README: all listed values are machine-learned estimates of what the stated method would give and should not be cited as calculations or measurements. Some random noise has been added.

For the segregation energy (minimum dopant energy over interface sites minus its energy within the semiconductor) for the Mo_i defect at the a-La<sub>2</sub>O<sub>3</sub>/Si(100) interface (remark: an idealized interface; a learned potential made the glass), the ML-estimated DFT-r2SCAN value is -0.3 eV.
Using ML-estimated DFT-HSE06, we find that the E_bind for neutral pair from neutral constituents (positive means attraction) for O on C's site next to W on Si's site in 3C-SiC (F-43m) is about 1.98 eV.
ML-estimated DFT-HSE06 puts the pairing energy (neutral pair from neutral constituents, isolated defects minus complex) for the Zrᵢ–C_{Si} pair in diamond cubic Si (Fd3̄m) at about -0.12 eV.
Within the ML-estimated DFT-r2SCAN approximation, the minimum segregation energy (interface minus semiconductor interior, at the most favourable site) for the Ta_i defect in the interfacial region of Ru<sub>2</sub>Si/SiGe(110) (remark: an idealized interface) takes the value about -2.57 eV.
For the Zr<sub>5</sub>Ge<sub>3</sub>/Si(111) interface with a single C atom replacing Si (remark: an idealized interface), the ML-estimated DFT-r2SCAN dopant segregation energy (best interface site relative to the semiconductor interior, negative if the interface is preferred) is -1.0 eV.
For the film-substrate work of separation (including relaxation, with the impurity remaining on the surface where it is more stable) of the Na(110)/TiO2-terminated SrTiO<sub>3</sub>(001) junction incorporating a sheet density of 5.8e14 H atoms per cm² (remark: this method failed a lab check: a work of adhesion's change between two substrates), ML-estimated r2SCAN+rVV10 yields 1.6 J/m^2.
The table lists the ML-estimated r2SCAN+rVV10 relaxed work of separation (impurity left on the energetically preferred surface) for Be(0001) on MgF<sub>2</sub>(101) with C at a coverage of 1/2 ML between them (remark: this method failed a lab check: a work of adhesion's change between two substrates) as 1.13 J/m^2.
We report the ML-estimated DFT-r2SCAN interfacial segregation energy (energy at the preferred interface site, taking the semiconductor interior as zero) for an interstitial Ru atom at the a-ZrO<sub>1.71</sub>N<sub>0.19</sub>/SiGe<sub>3</sub>(001) interface (remark: an idealized interface; a learned potential made the glass) as -1.46 eV.
